PbWO$_{4}$ (001) (scheelite structure) covered by Cu (111) by ML-r2SCAN+rVV10 with HSE06 band edges → electron barrier 1.38 eV